ML estimates for possibly hypothetical materials (not first-principles results)

Compound & Symmetry & Theory & Result \\
\hline
BaO$_{10}$P$_{2}$SrU & P6$_{3}$, hexagonal & ML-r2SCAN & hole mass 8.5 m_e \\
potassium palladium oxide K$_{2}$PdO$_{3}$ & P6$_{3}$/mcm, hexagonal & ML-r2SCAN & hole mass 3.8 m_e \\
GaH$_{3}$O$_{3}$ & R-3, rhombohedral & ML-r2SCAN & hole mass 5.6 m_e \\
zinc telluride Zn$_{3}$Te$_{4}$ & Pbam, orthorhombic & ML-r2SCAN & hole mass 0.54 m_e \\
tantalum copper silver selenide Ta$_{4}$Cu$_{9}$Ag$_{3}$Se$_{16}$ & P2$_{1}$2$_{1}$2$_{1}$, orthorhombic & ML-HSE06 with spin-orbit coupling where it matters, averaged at 300 K, over all directions & mean hole mass in HSE06 1.34 mₑ \\
bismuth chromium tungsten oxide Bi$_{4}$CrWO$_{12}$ & C2, monoclinic & ML-r2SCAN+U & hole mass 4.3 m_e \\
Br$_{18}$Cs$_{2}$FrMg$_{3}$Rb$_{9}$ & R-3c, rhombohedral & ML-r2SCAN+rVV10 & hole mass 11.4 m_e \\
P$_{2}$Se$_{6}$V & P1, triclinic & ML-r2SCAN & hole mass 1.93 m_e \\
BaMgO$_{6}$PtSr$_{2}$ & P-1, triclinic & ML-r2SCAN & hole mass 2.70 m_e \\
AgGe$_{2}$Rb$_{4}$Se$_{6}$ & Pm, monoclinic & ML-r2SCAN & hole mass 5.6 m_e \\
RbAg3Se2 & C2/m & ML-r2SCAN & hole mass 0.68 m_e \\
barium copper scandium oxide Ba$_{15}$Cu$_{8}$ScO$_{24}$ & P1, triclinic & ML-r2SCAN+U & hole mass 4.3 m_e \\
rubidium yttrium plutonium oxide Rb$_{2}$YPuO$_{6}$ & Fm-3m, cubic & ML-r2SCAN+rVV10 & hole mass 3.09 m_e \\
AgO$_{4}$Se & C2/c, monoclinic & ML-r2SCAN & hole mass 3.9 m_e \\
Cs1 Er1 Se2 & R-3m & ML-r2SCAN+rVV10 & hole mass 0.72 m_e \\
CaO$_{8}$P$_{2}$Sr$_{2}$ & R-3m, rhombohedral & ML-r2SCAN & hole mass 3.3 m_e \\
cesium rhodium fluoride CsRhF$_{5}$ & Imma, orthorhombic & ML-r2SCAN & hole mass 7.2 m_e \\
yttrium indium nitride YInN$_{2}$ & R-3m, rhombohedral & ML-r2SCAN & hole mass 0.76 m_e \\
Cd1 Cs1 F6 Tl1 & P21/c & ML-r2SCAN & hole mass 5.6 m_e \\
K3La3UTe8 & R-3m & ML-r2SCAN+rVV10 & hole mass 5.0 m_e \\
francium tin chloride FrSnCl$_{3}$ & Cmcm, orthorhombic & ML-r2SCAN+rVV10 & hole mass 0.48 m_e \\
O$_{8}$P$_{2}$SnTi & P2$_{1}$/m, monoclinic & ML-r2SCAN+rVV10 & hole mass 3.16 m_e \\
K2CaV2O7 & P-1 & ML-r2SCAN & hole mass 10.7 m_e \\
AgO$_{6}$SnZr$_{2}$ & C2/m, monoclinic & ML-r2SCAN & hole mass 3.4 m_e \\